Surrogate-model predictions

Within ML-estimated HSE06, substitutional Li on the Hf sublattice next to a Cr_i interstitial in HfO2 [Pca21] is found to have an association energy for Li_Hf(-3) + Cr_i(+2) → Li_Hf–Cr_i(-1) of 2.55 eV.
Within ML-predicted HSE06, a nearest-neighbor pair of a Sc_Si substitution and a Sb_Si substitution in 4H-SiC is found to have a binding energy, neutral complex from neutral partners of 3.01 eV.
One P atom in place of a host Al atom immediately neighbouring As substituting for O in α-Al2O3 was studied in surrogate HSE06, where its binding energy (positive if they attract) (As_O(-1) + P_Al(+2) → As_O–P_Al(+1)) equals 2.77 eV.